Estimated by a model fitted to DFT

{"compound": "film of Cr2AlC(10-10) [P6_3/mmc] on LiCl(100) [Fm-3m]", "method": "estimated r2SCAN+rVV10", "remark": "this method failed a lab check: work of separation", "work per unit area to separate the interface into two free surfaces [J m-2]": 0.24}
{"compound": "C2/c Nb2O5(100) on R-3 CaMgC2O6(10-11)", "method": "estimated r2SCAN+rVV10", "work per unit area to separate the interface into two free surfaces [J m-2]": 0.89}
{"compound": "P4/mbm Mo3B2(100) on P42/mnm TiO2(100)", "method": "estimated r2SCAN+rVV10", "remark": "this method failed a lab check: work of separation", "work per unit area to separate the interface into two free surfaces [J m-2]": 1.91}
{"compound": "film of Re(10-10) [P6_3/mmc] on BaTe3(100) [P-42_1m]", "method": "estimated r2SCAN+rVV10", "remark": "this method failed a lab check: work of separation", "work per unit area to separate the interface into two free surfaces [J m-2]": 2.4}